# Values estimated by a neural network for possibly hypothetical materials (not first-principles results)

Formula & Space group & Case & Functional & Remark & Result \\
\hline
Sr3BiAs3 & Pnma & - & ML-r2SCAN+rVV10 & - & mean κ$_{lat}$ at 300 K with no phonon–isotope scattering (r2SCAN phonon BTE) 1.42 W/(m·K) \\
HfZrSb & Pnma & neutral Sb vacancy, antimony chemical potential at its upper limit & ML-DFT (r2SCAN) & - & ΔE$_f$ 4.24 eV \\
fluorite-type CaF$_2$ (110) with a Sn (100) overlayer & - & - & ML-r2SCAN+rVV10 with HSE06 band edges & - & E$_c$ − E$_F$ at the interface 4.35 eV \\
elemental tin & I4$_1$/amd & dilute Te impurity & ML-DFT (r2SCAN) & - & solution energy relative to the elemental solute -0.14 eV \\
Zn$_2$Ni$_3$ (105) surface & I4/mmm & - & ML-RPBE & - & E$_{ad}$ of O using RPBE 0.30 eV \\
Ta$_2$WMo$_2$O$_{14}$ & C2/c & - & ML-hybrid DFT (HSE06) & - & predicted energy gap 3.50 eV \\
Ga7Te10 & R32 & Pd on Ga's site & an ML model of the study of a defect (r2SCAN+rVV10, against HSE06's band edges) & further charges may be stable & defect formation energy (DFE) with E$_F$ at the center of the band gap, under defect-favoring growth conditions 1.20 eV \\
TiIr$_3$H & R3m & - & ML-DFT (r2SCAN) & - & shear modulus 164 GPa \\